crystal  method  remark  predicted Tauc bandgap Eg [eV]
amorphous BiOxNy (O:N = 88:12)  ML-r2SCAN with HSE06's shift  a learned potential made the glass; this method failed a lab check  2.6